Estimates for ideal, clean interfaces

* TmAu (110) (Pm-3m) grown on Ba2BiSbO6 (11-20) (R-3): ML-r2SCAN+rVV10 (remark: this method failed a lab check: work of separation) work of separation 2.5 J m⁻²
* TiCoSb (110) (F-43m) grown on SnF4 (001) (I4/mmm): ML-r2SCAN+rVV10 work of separation 1.3 J m⁻²
* Zn3P2 (001) (P42/nmc) grown on CoAsS (010) (Pca21): ML-r2SCAN+rVV10 work of separation 0.9 J m⁻²
* CdZnTe2 (100) (P-4m2) [zincblende (110)] grown on GeSe (100) (Pnma): ML-r2SCAN+rVV10 work of separation 0.3 J m⁻²
* Ta2C (0001) (P-3m1) grown on BaI2 (100) (Pnma): ML-r2SCAN+rVV10 (remark: this method failed a lab check: work of separation) work of separation 0.9 J m⁻²
* Zn (0001) (P63/mmc) grown on MgAl2C2 (0001) (P-3m1): ML-r2SCAN+rVV10 (remark: this method failed a lab check: work of separation) work of separation 1.2 J m⁻²
* CoAl (110)–FeB-type TiSi (001) interface: ML-r2SCAN+rVV10 (remark: this method has passed no lab check, and failed one on pairs that react) work of separation 3.1 J m⁻²
* Pa (110) (I4/mmm) grown on TbN (100) (Fm-3m): ML-r2SCAN+rVV10 (remark: this method failed a lab check: work of separation) work of separation 3 J m⁻²
* P42/mnm MoO2(001) on C2/m TaTe2(20-1): ML-r2SCAN+rVV10 work of separation 0.7 J m⁻²
* P6/mmm SrPd5(0001) on P4/mcc NbTe4(111): ML-r2SCAN+rVV10 work of separation 2.3 J m⁻²
* SiO2 (100) (I-42d) grown on Bi12GeO20 (110) (I23): ML-r2SCAN+rVV10 work of separation 1.7 J m⁻²
* V3B2 (201) (P4/mbm) grown on PtGe2 (010) (Pnnm): ML-r2SCAN+rVV10 work of separation 3.2 J m⁻²